Machine-learning estimates, not calculations

[ML-r2SCAN+rVV10] Cmc21 MoP2(010) on R-3m CdCN2(11-20) (remark: this method failed a lab check: work of separation): ideal work of separation (W_sep) = 0.6 J/m2